| Compound | Symmetry | Functional | Bulk modulus [GPa] |
|---|---|---|---|
| Hg₂InPt₂ | P3̄m1 | ML-DFT (r2SCAN) | 115 |
| AuO₃₂Zr₁₅ | I4̄2m | ML-DFT (r2SCAN) | 193 |
| Cd₅Mg₅Se₂Te₈ | P3m1 | ML-r2SCAN+rVV10 | 42.1 |
| Al₃Ca | Pm3̄m | ML-DFT (r2SCAN) | 60 |
| S₃SiY₄ | I4/mmm | ML-DFT (r2SCAN) | 89 |
| AgPaO3 | R-3c | ML-DFT (r2SCAN) | 149 |
| C₃H₃IO₂ | Cmce | ML-r2SCAN+rVV10 | 13.5 |
| Ba₂Ca₃Gd₅ | P6/mmm | ML-DFT (r2SCAN) | 20.4 |
| Al₅Co₅Nb₁₈W₁₂ | P4mm | ML-DFT (r2SCAN) | 209 |
| MgSb₂Zn₄ | P1̄ | ML-DFT (r2SCAN) | 49.8 |
| CaGa₆La₅ | Cmmm | ML-DFT (r2SCAN) | 51.8 |
| Cu₃La₂RuSn₄ | P4̄m2 | ML-DFT (r2SCAN) | 91 |